Surrogate-model predictions

monoclinic HfO2, La on Hf's site next to P on Hf's site by ML-predicted HSE06 (remark: shallow levels aren't counted) → -2/-4 thermodynamic level (from VBM) 5.26 eV